Surrogate-model predictions

Task: estimate the ML-estimated DFT-HSE06 result for a Ga atom occupying an Al lattice site neighboring C in an interstitial position (Ga_Al–Cᵢ) in α-Al₂O₃.
Answer: binding energy (positive if they attract) (Fermi level at the conduction band's bottom) -0.23 eV

Q: What does estimated DFT-HSE06 give for an Y atom occupying a Hf lattice site neighboring an O self-interstitial (Y_Hf–Oᵢ) in monoclinic HfO₂?
A: The binding energy (positive if they attract) (Y_Hf(0) + O_i(+2) → Y_Hf–O_i(+2)) is 0.72 eV.